Crystal & Space group & System & Method & Remark & Result \\
\hline
hafnium tantalum oxide (HfTa$_{2}$O$_{7}$) & Ima2 & - & ML-r2SCAN+rVV10, quasi-harmonic to first order & - & direction-averaged linear expansion coefficient α$_{L}$(300 K) computed with the r2SCAN functional 3 10⁻⁶/K \\
film of NbAl$_{3}$ on ZnTe(110) & - & - & ML-r2SCAN & - & interface energy per unit area 1.4 J/m^2 \\
copper zinc gallium selenide (CuZn$_{2}$GaSe$_{4}$) & P$\bar{4}$2m & - & ML-r2SCAN & - & shear modulus μ 31 GPa \\
Na2ZnSn2S6 & C2/m & - & ML-r2SCAN & - & ion-clamped dielectric constant (r²SCAN) 5.7 \\
a-Bi$_{77}$B$_{8}$N$_{15}$ (2.483 g/cc) & - & - & ML-r2SCAN+rVV10 & a learned potential made the glass & formation energy 0.1 eV atom⁻¹ \\
Ca4PtZn & C2/c & (100) surface & ML-RPBE & - & E$_{ad}$ of N using RPBE -0.8 eV \\
Zr & P6$_{3}$/mmc & dilute Al dopant & ML-r2SCAN & - & enthalpy of dissolution of the solute from its elemental form -0.8 eV \\
Ba2GaNbO6 & I4/m & - & ML-r2SCAN+U & - & static dielectric constant κ 31 \\
PtCoO$_{2}$(11$\bar{2}$0) [R$\bar{3}$m] deposited on AgGaS$_{2}$(101) [I$\bar{4}$2d] & - & - & ML-r2SCAN+rVV10 & this method failed a lab check & work of separation 1.4 J/m^2 \\
Ba$_{4}$Al$_{7}$FeGe$_{4}$O$_{24}$ & C2/m & - & ML-HSE06 & - & electronic dielectric constant 2.9 \\
intermetallic LiSmBi$_{2}$ & P4/nmm & - & ML-r2SCAN, quasi-harmonic to first order & - & direction-averaged linear expansion coefficient α$_{L}$(300 K) computed with the r2SCAN functional 18 10⁻⁶/K \\
VMoC & I41md & C migration by the vacancy mechanism, path: the easiest & ML-r2SCAN on a learned potential's paths & - & migration barrier E$_{m}$ 2.8 eV \\
In$_{0.4375}$Al$_{0.375}$Ga$_{0.1875}$As/In$_{0.5625}$Al$_{0.1875}$Ga$_{0.25}$As heterostructure (substrate: InP(001)) & - & - & ML-HSE06+SOC & this method failed a lab check & valence band step from In$_{0.5625}$Al$_{0.1875}$Ga$_{0.25}$As to In$_{0.4375}$Al$_{0.375}$Ga$_{0.1875}$As -0.1 eV \\
zirconium tantalum carbide (ZrTa$_{2}$C$_{2}$) & R$\bar{3}$m & (01$\bar{1}$5) facet & ML-RPBE & - & E$_{ad}$ of O using RPBE -2.5 eV \\
amorphous Si0.6Ca0.4O1.6 on 4H-SiC & - & - & ML-r2SCAN with hybrid band edges & a learned potential made the glass; this method failed a lab check & conduction-edge offset (Si$_{0.6}$Ca$_{0.4}$O$_{1.6}$ relative to 4H-SiC) 1.9 eV \\
KNpTaO6 & Imma & interstitial O & ML-r2SCAN with HSE06 band edges & further charges may be stable & (+1/0) charge transition level above the VBM 1.2 eV \\
Mn2CdSi2PdO10 & Pm & - & ML-r2SCAN+U & - & average linear thermal expansivity at T = 300 K 6 10⁻⁶/K \\
intermetallic Tl$_{2}$PbBi & P4/mmm & (100) facet & ML-r2SCAN & - & surface energy 0.3 J/m^2 \\
intermetallic Zr$_{5}$CuY$_{3}$ & P6$_{3}$/mcm & (10$\bar{1}$0) facet & ML-PBEsol & - & surface energy 1.4 J/m^2 \\
lanthanum ruthenium nitride (La$_{4}$RuN) & C2/m & - & ML-r2SCAN & - & shear modulus μ 12 GPa \\
amorphous Si56Ni23Ti12B9 oxynitride with 28% N & - & - & ML-r2SCAN & a learned potential made the glass & static relative permittivity ε$_{r}$ 8 \\
sodium titanium silver fluoride (NaTiAgF$_{6}$) & Cc & - & ML-r2SCAN+U & - & effective mass of electrons 26 m0 \\
Si$_{6}$Ge$_{2}$Rh$_{3}$W$_{6}$ & R$\bar{3}$ & - & ML-r2SCAN & - & heat of formation -0.2 eV atom⁻¹ \\
intermetallic SrAgGa$_{3}$ & I$\bar{4}$m2 & (116) facet & ML-r2SCAN & - & surface energy 0.9 J/m^2 \\
lutetium scandium telluride (LuScTe$_{2}$) & P$\bar{3}$m1 & - & ML-r2SCAN+rVV10, from the Fermi surface & - & mean free-carrier plasma frequency ω$_{pl}$ 3.4 eV \\
1L HfS$_{2}$ supported on Td-WTe$_{2}$ & - & - & ML-r2SCAN+rVV10 with HSE06 band edges & this method failed a lab check & Schottky barrier Φ$_{n}$ 0.2 eV \\
Sn & I4$_{1}$/amd & dilute Mn dopant & ML-r2SCAN & - & enthalpy of dissolution of the solute from its elemental form 0.5 eV \\
film of Be(0001) on VSi-ended V$_{3}$Si(001) & - & - & ML-r2SCAN+rVV10 & this method failed a lab check & work of separation 3.7 J/m^2 \\
Gd2TaNbO8 & P-31m & Nb on Gd's site & ML-r2SCAN with HSE06 band edges & further charges may be stable & (+1/0) charge transition level above the VBM 4.0 eV \\
amorphous 92.5HfO$_{2}$·7.5Y$_{2}$O$_{3}$ & - & - & ML-r2SCAN with HSE06's shift & a learned potential made the glass; this method failed a lab check & estimated optical band gap E$_{g}$ from the Tauc plot 5.5 eV \\
cobalt phosphide (Co$_{7}$P$_{3}$) & P6$_{3}$mc & - & ML-r2SCAN & - & electron-phonon resistivity at 300 K 108 μΩ cm \\
intermetallic V$_{2}$NiPd$_{6}$ & Fmmm & - & ML-r2SCAN & - & estimated energy gap 0.0 eV \\